Within ML-r²SCAN+rVV10 with HSE06 band edges, K(110) deposited on PbO(001) is found to have an electron barrier of -0.06 eV.
CsTlPbBr6 (P312, No. 149) was studied in ML-r²SCAN+rVV10, where its shear modulus equals 3.95 GPa.